Surrogate-model predictions

{"formula": "SiC", "case": "Bi_C + V_C complex in charge state -2, 3C", "xc": "ML-estimated r2SCAN", "kinetic barrier to long-range diffusion [eV]": 4.84}
{"formula": "HfO2", "case": "I_O–V_O complex in the +3 charge state, polar orthorhombic", "xc": "ML-predicted HSE06", "kinetic barrier to long-range diffusion [eV]": 2.15}